crystal	method	remark	result
amorphous Nb0.9Ti0.1O2.45 on 4H-SiC	ML-r2SCAN with hybrid band edges	a learned potential made the glass; this method failed a lab check	conduction-band offset ΔEc (Nb0.9Ti0.1O2.45 relative to 4H-SiC) -0.20 eV
amorphous Al0.6Ti0.4N1.13/ML MoS2 gate stack	ML-r2SCAN with hybrid band edges	a learned potential made the glass; this method failed a lab check	conduction-band offset ΔEc (Al0.6Ti0.4N1.13 relative to MoS2) 0.77 eV
amorphous Ta0.8Hf0.2O2.06N0.23/GaP gate stack	ML-r2SCAN with hybrid band edges	a learned potential made the glass; this method failed a lab check	conduction-band offset ΔEc (Ta0.8Hf0.2O2.06N0.23 relative to GaP) 0.60 eV
amorphous Pr0.8Zn0.2O1.4/GaN gate stack	ML-r2SCAN with hybrid band edges	a learned potential made the glass; this method failed a lab check; 4f levels left out	conduction-band offset ΔEc (Pr0.8Zn0.2O1.4 relative to GaN) 1.20 eV
amorphous Si0.5Sm0.5O1.27N0.32/Ga2AsP gate stack	ML-r2SCAN with hybrid band edges	a learned potential made the glass; this method failed a lab check; 4f levels left out	conduction-band offset ΔEc (Si0.5Sm0.5O1.27N0.32 relative to Ga2AsP) 1.98 eV
amorphous Al0.5Si0.5O1.5N0.17 on monolayer MoS2	ML-r2SCAN with hybrid band edges	a learned potential made the glass; this method failed a lab check	conduction-band offset ΔEc (Al0.5Si0.5O1.5N0.17 relative to MoS2) 2.49 eV
amorphous In0.9Ti0.1O1.55/GaN gate stack	ML-r2SCAN with hybrid band edges	a learned potential made the glass; this method failed a lab check	conduction-band offset ΔEc (In0.9Ti0.1O1.55 relative to GaN) -1.34 eV
amorphous Al0.9Hf0.1O1.55 on InAlAs2	ML-r2SCAN with hybrid band edges	a learned potential made the glass; this method failed a lab check	conduction-band offset ΔEc (Al0.9Hf0.1O1.55 relative to InAlAs2) 1.98 eV
amorphous ZrO2/Ge7Sn gate stack	ML-r2SCAN with hybrid band edges	a learned potential made the glass; this method failed a lab check	conduction-band offset ΔEc (ZrO2 relative to Ge7Sn) 2.48 eV
amorphous Ti0.6Ta0.4O2.2/4H-SiC gate stack	ML-r2SCAN with hybrid band edges	a learned potential made the glass; this method failed a lab check	conduction-band offset ΔEc (Ti0.6Ta0.4O2.2 relative to 4H-SiC) -0.11 eV
amorphous Al0.8Sm0.2O1.09N0.27 on 4H-SiC	ML-r2SCAN with hybrid band edges	a learned potential made the glass; this method failed a lab check; 4f levels left out	conduction-band offset ΔEc (Al0.8Sm0.2O1.09N0.27 relative to 4H-SiC) 0.68 eV
amorphous Ga0.7Hf0.3O1.65/SiGe gate stack	ML-r2SCAN with hybrid band edges, after melting in r2SCAN	this method failed a lab check	conduction-band offset ΔEc (Ga0.7Hf0.3O1.65 relative to SiGe) 0.53 eV
amorphous Zn0.7Sc0.3O1.59N0.18/4H-SiC gate stack	ML-r2SCAN with hybrid band edges	a learned potential made the glass; this method failed a lab check	conduction-band offset ΔEc (Zn0.7Sc0.3O1.59N0.18 relative to 4H-SiC) -0.61 eV
amorphous Nb2O5/Si3Ge gate stack	ML-r2SCAN with hybrid band edges	a learned potential made the glass; this method failed a lab check	conduction-band offset ΔEc (Nb2O5 relative to Si3Ge) 0.30 eV
amorphous Ba0.6Si0.4O1.02N0.25/Si gate stack	ML-r2SCAN with hybrid band edges, after melting in r2SCAN	this method failed a lab check	conduction-band offset ΔEc (Ba0.6Si0.4O1.02N0.25 relative to Si) 1.42 eV
amorphous Y0.5Si0.5O1.5N0.17 on 4H-SiC	ML-r2SCAN with hybrid band edges	a learned potential made the glass; this method failed a lab check	conduction-band offset ΔEc (Y0.5Si0.5O1.5N0.17 relative to 4H-SiC) 1.48 eV
amorphous Y0.7Ti0.3Se1.41N0.16/GaN gate stack	ML-r2SCAN with hybrid band edges	a learned potential made the glass; this method failed a lab check	conduction-band offset ΔEc (Y0.7Ti0.3Se1.41N0.16 relative to GaN) 0.78 eV
amorphous Sn0.7Zr0.3O2 on GaN	ML-r2SCAN with hybrid band edges	a learned potential made the glass; this method failed a lab check	conduction-band offset ΔEc (Sn0.7Zr0.3O2 relative to GaN) -0.50 eV
amorphous Ga0.6Sm0.4O1.5/ML WSe2 gate stack	ML-r2SCAN with hybrid band edges	a learned potential made the glass; this method failed a lab check; 4f levels left out	conduction-band offset ΔEc (Ga0.6Sm0.4O1.5 relative to WSe2) 0.99 eV
amorphous MgO0.73N0.18/GaN gate stack	ML-r2SCAN with hybrid band edges	a learned potential made the glass; this method failed a lab check	conduction-band offset ΔEc (Mg1O0.73N0.18 relative to GaN) 0.15 eV
amorphous Tm0.9La0.1O1.5 on Si	ML-r2SCAN with hybrid band edges	a learned potential made the glass; this method failed a lab check; 4f levels left out	conduction-band offset ΔEc (Tm0.9La0.1O1.5 relative to Si) 1.67 eV
amorphous Sc0.6Sn0.4O1.7/Si gate stack	ML-r2SCAN with hybrid band edges	a learned potential made the glass; this method failed a lab check	conduction-band offset ΔEc (Sc0.6Sn0.4O1.7 relative to Si) 0.27 eV
amorphous Lu0.6Hf0.4O1.7/Si gate stack	ML-r2SCAN with hybrid band edges	a learned potential made the glass; this method failed a lab check	conduction-band offset ΔEc (Lu0.6Hf0.4O1.7 relative to Si) 1.70 eV
amorphous Ga0.7Hf0.3O1.65 on monolayer MoSe2	ML-r2SCAN with hybrid band edges	a learned potential made the glass; this method failed a lab check	conduction-band offset ΔEc (Ga0.7Hf0.3O1.65 relative to MoSe2) 0.50 eV
amorphous Nb0.8Y0.2O2.3/Ge7Sn gate stack	ML-r2SCAN with hybrid band edges	a learned potential made the glass; this method failed a lab check	conduction-band offset ΔEc (Nb0.8Y0.2O2.3 relative to Ge7Sn) 1.65 eV
amorphous MgZrO3/GaN gate stack	ML-r2SCAN with hybrid band edges	a learned potential made the glass; this method failed a lab check	conduction-band offset ΔEc (MgZrO3 relative to GaN) 1.53 eV
amorphous Ta0.7Si0.3O1.43N0.61/4H-SiC gate stack	ML-r2SCAN with hybrid band edges	a learned potential made the glass; this method failed a lab check	conduction-band offset ΔEc (Ta0.7Si0.3O1.43N0.61 relative to 4H-SiC) 0.13 eV
amorphous Y0.9Zr0.1O1.55/ML WS2 gate stack	ML-r2SCAN with hybrid band edges	a learned potential made the glass; this method failed a lab check	conduction-band offset ΔEc (Y0.9Zr0.1O1.55 relative to WS2) 3.08 eV
amorphous Si0.7Al0.3O1.13N0.48/ML WS2 gate stack	ML-r2SCAN with hybrid band edges	a learned potential made the glass; this method failed a lab check	conduction-band offset ΔEc (Si0.7Al0.3O1.13N0.48 relative to WS2) 2.11 eV
amorphous HfZrO4/InGaAs2 gate stack	ML-r2SCAN with hybrid band edges	a learned potential made the glass; this method failed a lab check	conduction-band offset ΔEc (HfZrO4 relative to InGaAs2) 2.56 eV
amorphous Ta0.5Tm0.5O1.71Nd0.19/4H-SiC gate stack	ML-r2SCAN with hybrid band edges	a learned potential made the glass; this method failed a lab check; 4f levels left out	conduction-band offset ΔEc (Ta0.5Tm0.5O1.71Nd0.19 relative to 4H-SiC) 0.14 eV
amorphous Lu2Zr2O7/GaN gate stack	ML-r2SCAN with hybrid band edges	a learned potential made the glass; this method failed a lab check	conduction-band offset ΔEc (Lu2Zr2O7 relative to GaN) 1.51 eV